Rough figures, taken from calculations and perturbed at random

* MgO (Fm-3m), Al on Mg's site next to Ga on Mg's site: approximate HSE binding energy Eb for (Al_Mg-Ga_Mg)^2+ from Al_Mg^+ + Ga_Mg^+ (> 0 is attractive) -0.58 eV
* 4H-SiC (P6_3mc), P_Si-As_Si pair: approximate HSE binding energy Eb for neutral pair from neutral constituents (> 0 is attractive) -0.12 eV
* monoclinic ZrO2, H_i-Ca_Zr pair: approximate HSE (remark: the host may rearrange around Ca_Zr–H_i(+1); the host may rearrange around Ca_Zr(0)) binding energy Eb for (Ca_Zr-H_i)^+ from Ca_Zr^0 + H_i^+ (> 0 is attractive) 0.71 eV
* wurtzite AlN, Zr_Al-Zr_Al pair: approximate HSE binding energy Eb for (Zr_Al-Zr_Al)^- from Zr_Al^- + Zr_Al^0 (> 0 is attractive) 1.43 eV